Estimates, from a fitted model

# ML-estimated average atomic volume [Å³]; ML-estimated thermal conductivity [W/(m K)]; ML-estimated indentation hardness [HV]; ML-estimated coefficient of thermal expansion [10⁻⁶/K]; ML-estimated Debye temperature [K]
Cu5Te2Cl2O8 15.01 2.23 359 13.1 270
MgSr3BrO6F 15.02 1.27 474 21.2 380
LiFeLaO3 12.11 2.39 585 13.1 420
Cs6Br4O 41.6 0.480 62 35.0 120
triclinic Cu$_{5}$NiH$_{4}$C$_{5}$Br$_{13}$ (P$\bar{1}$, #2) 22.0 1.05 156 25.0 150
CuCrTe$_{4}$ 25.4 3.73 207 13.2 200
K$_{2}$NaBi$_{2}$H$_{4}$NO$_{8}$ 14.00 0.79 133 25.7 250
Cs2Ga2Sb3 36.7 1.20 201 21.7 160
K2V2NiTe7 30.8 0.81 143 24.7 140
CePt$_{2}$ 19.33 9.7 525 10.4 220
PdAs 16.76 19.2 340 13.7 240
Ca$_{4}$CeB$_{3}$O$_{10}$ 12.59 2.63 730 7.0 510
Rb$_{3}$Sc$_{2}$Br$_{9}$ 33.3 0.67 73 30.6 150
NdCrSi$_{3}$ 16.76 5.2 860 12.1 380
Cu2CeSb 20.4 3.17 384 14.9 240
BaNi2S2O8 12.33 3.74 485 13.9 420
InPt 19.33 43.6 446 10.7 230
SrSbSe16F6 24.9 0.86 147 22.6 170
triclinic AgCo(PS$_{3}$)$_{2}$ (P$\bar{1}$, #2) 20.0 1.47 229 15.1 220
K$_{2}$Cr$_{3}$CuSe$_{6}$ 21.8 1.42 273 15.8 240
Ca$_{4}$Ag$_{18}$IrAu$_{3}$ 19.09 52 291 18.1 210
Ca$_{2}$LaBi$_{2}$Se$_{4}$F$_{5}$ 20.8 1.09 186 16.9 250
CePtI 29.3 0.97 245 17.8 150
BaHf$_{2}$Se$_{4}$ 25.4 3.08 302 13.2 210
AgInI$_{4}$ 39.6 0.414 80 21.2 100
monoclinic In$_{2}$Br$_{3}$ (C2/m, #12) 33.0 0.55 58 31.5 130
NaP$_{5}$Pb$_{2}$O$_{15}$ 13.36 1.40 386 14.9 350
Gd$_{3}$Ge$_{2}$BrO$_{8}$ 14.66 2.03 597 8.6 360
TiBiO$_{4}$ 12.47 2.05 679 7.7 380
KTl$_{5}$S$_{3}$ 29.3 0.58 41.3 26.4 120
Sr2CaRhSe6 25.0 0.75 253 15.2 210
B$_{24}$H$_{56}$BiI$_{9}$O$_{4}$ 13.45 1.85 148 29.4 190